ML estimates for possibly hypothetical materials:

Ti₅Sb₃N (#193), (0001) surface; ML-r²SCAN; surface energy σ: 1.05 J m⁻²